Machine-learning estimates, not calculations

* cubic Ir (111) on top of cubic SrHg (111): ML-predicted r2SCAN+rVV10 ideal work of separation 2.7 J m⁻²
* hexagonal LiPd (101̄1) on top of orthorhombic NiSi (001): ML-predicted r2SCAN+rVV10 ideal work of separation 2.9 J m⁻²
* Fddd Sc2Se3(001) on Pm-3m Sr3BiN(110): ML-predicted r2SCAN+rVV10 ideal work of separation 1.6 J m⁻²
* cubic YH₂ (110) on top of tetragonal Ta₃B₂ (110): ML-predicted r2SCAN+rVV10 ideal work of separation 2.5 J m⁻²
* cubic TiRu (111) on top of tetragonal NbPd₃ (001): ML-predicted r2SCAN+rVV10 ideal work of separation 4.7 J m⁻²
* cubic TmTl (111) on top of trigonal La₂O₃ (0001): ML-predicted r2SCAN+rVV10 (remark: this method failed a lab check: work of separation) ideal work of separation 1.4 J m⁻²
* Fm-3m Co2MnGa(110) on P63/mmc Ho(0001): ML-predicted r2SCAN+rVV10 ideal work of separation 3.4 J m⁻²
* cubic LaRu₂ (100) on top of cubic Cu₃Au (100): ML-predicted r2SCAN+rVV10 ideal work of separation 3.4 J m⁻²